Surrogate-model predictions for possibly hypothetical materials (not calculations):

At the ML-r2SCAN+rVV10 with HSE06 band edges level, C2/m Ga4GeO8 (20-1) deposited on Cmc2_1 Si2N2O (110) shows a ΔE_v (Ga4GeO8 relative to Si2N2O) of -1.68 eV.
At the ML-r2SCAN with hybrid band edges level, the Hf0.5Lu0.5O1.27N0.32/GaN interface (remark: a learned potential made the glass; this method failed a lab check) shows a CBO (barrier for electrons) of 1.33 eV.
At the ML-r2SCAN+rVV10 level, a Fm-3m CoSi2 (111)/P4_2/mnm TaO2 (101) stack, coincidence cell 2 (remark: this method failed a lab check) shows an interface separation energy of 2.25 J/m^2.
At the ML-r2SCAN meta-GGA level, the tetragonal BeB2Se4(103) surface in I-4, #82 shows an ionisation energy of 5.72 eV.
At the ML model of the study of a defect (r2SCAN, against HSE06's band edges) level, interstitial H in ScSiO2N in C2/m (remark: further charges may be stable) shows a defect formation enthalpy at mid-gap E_F under the growth conditions most favourable to the defect of 1.09 eV.
At the ML-r2SCAN+rVV10 level, triclinic C20H20N4O6S2 in P-1, #2 shows an effective hole mass of 8.5 m0.
At the ML-HSE06+SOC level, the junction between In0.8125Ga0.1875As0.5625P0.4375 and Ga0.1875In0.8125P, pseudomorphic on Ge(110) (remark: this method failed a lab check) shows a ΔE_c (In0.8125Ga0.1875P relative to In0.8125Ga0.1875As0.5625P0.4375) of 0.25 eV.
At the ML-PBEsol+SOC level, orthorhombic In2Nb2Sr3Si3 in Pnnm, #58 shows an electron-phonon resistivity at 300 K of 88 micro-ohm cm.
At the ML-r2SCAN meta-GGA level, the dilute limit of Zn doping in bcc W shows a solution energy E_sol (elemental solute reference) of 1.23 eV.
At the ML-r2SCAN meta-GGA level, a neutral O vacancy in Si2GeO6 in P42/mnm (O-rich) shows an energy of formation of 5.57 eV.
According to ML-r2SCAN with HSE06 band edges, Zr_La in orthorhombic Fe3La4RaO11 in Cmc2_1, #36 (at the defect's most favorable μ limit) (remark: further charges may be stable) has a defect formation energy with E_F halfway between the VBM and CBM of 1.38 eV.
According to ML-r2SCAN+U, NaVSO3F4 in P1 has a formation energy per atom of -2.47 eV per atom.
According to ML-r2SCAN+rVV10, Ba2Sr2As2O in P21/m has an effective hole mass of 0.64 m0.
At the ML-r2SCAN meta-GGA level, trigonal Ta3Zn2C3N in P3m1, #156 shows a bulk modulus K of 235 GPa.
At the ML-DD-r2SCANH with spin-orbit coupling level, Zn2Al3Sb3Te2 in Cmc21 shows an estimated band gap of 2.00 eV.
At the ML-r2SCAN meta-GGA level, crystalline Ti3Nb in contact with HfSiO4, with 4.5 interfacial O atoms per nm² (remark: a learned potential made the glass) shows a work of separation with slabs frozen at the interface geometry of 2.39 J/m^2.
According to ML-r2SCAN+rVV10 with HSE06 band edges, Dy on Cd's site in HgCd3Te4 in I-42m (remark: further charges may be stable; 4f levels left out) has a (1+/0) CTL above the VBM of 1.13 eV.
According to ML-r2SCAN meta-GGA, MgIr4Zn5 in Cm has an estimated band gap of 0.00 eV.
According to ML-r2SCAN meta-GGA, orthorhombic CoYS3 in Pnma, #62 has a formation energy per atom of -1.38 eV per atom.
At the ML-HSE06 hybrid DFT level, As_Cd in tetragonal CdSiAs2 in I-42d, #122 (remark: further charges may be stable) shows a (1+/0) CTL above the VBM of 0.95 eV.
According to ML-r2SCAN meta-GGA, a-La0.4Si0.33Y0.27Ox (remark: a learned potential made the glass) has an estimated E_gap (incl. tail states) of 4.40 eV.
At the ML-r2SCAN+rVV10 level, the Mo (110)/bismite-structured Bi2O3 (010) interface (remark: this method failed a lab check) shows a work of interfacial separation per unit area of 1.88 J/m^2.
At the ML-r2SCAN with hybrid band edges level, the Y0.9Dy0.1O1.29N0.14/SiGe interface (remark: a learned potential made the glass; this method failed a lab check; 4f levels left out) shows a CBO (barrier for electrons) of 1.71 eV.
According to ML-r2SCAN+rVV10, the tetragonal V3Si(210) surface in P4_2/n, #86 has a work function φ of 4.23 eV.